Approximate values: calculated results with some random noise added.

The binding energy for Cu_Ga^2- + Li_i^1+ → (Cu_Ga–Li_i)^1- (energy cost of separating the pair) that approximate DFT (r2SCAN) assigns to a Cu–Li defect pair (Cu_Ga–Li_i) in gallium monoarsenide is 0.87 eV.
Applied to the Cr2AlC(0001)/Ge3N4(10-10) interface (remark: this method failed a lab check: work of separation), approximate r²SCAN+rVV10 gives the work of interfacial separation as about 2.77 J m-2.
Note on a P–F defect pair (P_N–F_i) in gallium mononitride (remark: F_i can rearrange into a lower defect): binding energy for Fermi level at the conduction band minimum (energy cost of separating the pair) with approximate hybrid DFT (HSE06) is -0.5 eV.
The approximate DFT (r2SCAN) prediction for the minimum energy found with respect to the nearest pair for charge -1 and defect–defect distance 4.89 Å of a N–Ti defect pair (N_O–Ti_Hf) in zircon-type hafnium(IV) silicate is 0.5 eV.
The table lists the approximate DFT (r2SCAN) minimum energy found with respect to the nearest pair for charge -2 and defect–defect distance 3.97 Å for a Be–Si defect pair (Be_B–Si_As) in c-boron monoarsenide as -0.92 eV.
System: Sn in place of Ge or Si at the interface of Ge on Si(001) (1.69×10¹⁴ per cm²); functional: approximate DFT (r2SCAN); segregation energy relative to bulk silicon: about -0.03 eV.
The approximate hybrid DFT (HSE06) number for the binding energy for neutral pair from neutral constituents (energy cost of separating the pair) of a P–O defect pair (P_C–O_i) in 4H-carborundum is about 0.0 eV.
The approximate r²SCAN (VASP, relaxed) functional places the impurity segregation energy from the bulk for Ga for Ge in plane 5 (site 5, with 3 Ge and 1 Si as neighbours) at a contact of amorphous Ti0.50(Si,Ge)0.50 on Si0.5Ge0.5, wide sample 3 at 0.01 eV.
Using approximate r²SCAN with HSE06 band edges, we find that the electron injection barrier for LaB6 on 3C-SiC(110) (remark: this method failed its lab check) is about -0.12 eV.
Here the binding energy for neutral pair from neutral constituents (energy cost of separating the pair) for a Mg–Y defect pair (Mg_Al–Y_Al) in alpha-aluminum(III) oxide (R-3c, No. 167) is given by approximate hybrid DFT (HSE06) as 0.01 eV.
For HfS2 on BiTeCl (remark: this method failed a lab check: barrier for holes), we find the approximate r²SCAN+rVV10 with HSE06 band edges valence band offset (BiTeCl relative to HfS2) to be about -0.17 eV.
For a-Ti0.50(Si,Ge)0.50/Si0.5Ge0.5 contact sample 9 with Ga incorporated on Ge site 4 (layer 1, neighbouring atoms: 3 Ti, 2 Ge, 1 Si), the impurity segregation energy from the bulk expected from approximate r²SCAN (VASP, relaxed, force limit: 0.01) is about -0.70 eV.
The approximate hybrid DFT (HSE06) value of the migration barrier E_m in the [0 0 1] direction for Ti hopping between interstitial positions in polar orthorhombic hafnium(IV) oxide (net charge +4) is 2.6 eV.
For the cubic ZnS(100)/Cu2WS4(001) interface, the approximate r²SCAN+rVV10 work of interfacial separation is about 0.41 J m-2.
In the case of Ar hopping between interstitial positions in tetragonal strontium titanium trioxide (net charge 0), the (1 -1 0) in-plane migration barrier from approximate hybrid DFT (HSE06) is about 0.6 eV.
